Estimated by a model fitted to DFT

Within ML-estimated HSE06, one N atom in place of a host As atom adjacent to one Si atom in place of a host Ga atom in CuAu-I ordered InGaAs2 (space group P-4m2) (an ordered alloy) (remark: shallow levels aren't counted) is found to have a location of ε(+1/-1) above the valence band edge of 0.59 eV.